Estimates, from a fitted model

For each compound: ML-estimated thermal conductivity k [W m⁻¹ K⁻¹]; ML-estimated bulk modulus B [GPa]; ML-estimated hardness [HV]; ML-estimated Debye temperature [K]; ML-estimated volume per atom [Å^3]
Ca5Ga2Sb6 1.38 43.9 280 240 28.9
Na2K3Br5 1.59 17.1 12 190 32.0
ZnSnP0.26As1.74 2.50 63 480 290 24.8
Cr9CuGe4Tm 3.15 134 900 440 13.99
Cd0.25Mn0.75Te 2.09 35.6 110 160 30.8
Zr0.8Ti0.2CoSb 11.6 133 800 390 18.27
FTbTe 2.58 64 380 250 22.2
GdOS2Sb 1.84 64 230 250 20.6
GaSi3Ti2 24.2 131 1000 610 14.72
Br18CsIRb6Ti3 0.414 12.9 90 130 34.4
MoS4Sr 2.11 38.1 170 240 25.0
As2BeGe 37.1 78 900 410 19.59
Li3AlZn6P6 4.42 71 630 430 17.14
Ta2NiS6 8.4 53 340 260 18.94
Al0.8B0.2N 12.6 218 2000 960 9.71
CuCo0.29Sn1.71S4 1.17 65 290 280 20.4
SnZn2 51 57 250 250 20.9
Sc3FeO6 7.8 189 1100 630 11.40
CeMnO3 3.44 138 1000 430 12.09
BO2Pt 62 189 1100 390 10.34
AlPSb2Zn3 3.08 60 400 280 23.0
Co3P11Sr5Ta3 9.7 79 617 330 20.2
Al0.435VC0.435 39.0 173 900 660 11.99
Br3CsI4Mo3 0.69 13.1 110 110 34.9
ErIn3O10Sr4 1.72 116 650 370 15.02
K2Zn6S7 (P42nm) 2.25 45.0 160 290 22.1
LiYCl4 1.43 28.7 90 240 23.9
La9Zn3In7Te4Se23 0.67 48.5 250 200 27.9
Al2Rh (No. 70) 38.9 155 800 470 14.54
GeTe3Ti 1.26 34.1 170 190 27.2
BiCuF2S 0.92 65 160 250 16.13
CaSe3 (No. 113) 1.28 37.5 190 230 24.8